According to ML-r²SCAN+rVV10, Ca3AsBr3O4 (Pmm2, #25) has a mean electron effective mass of 0.60 m_e.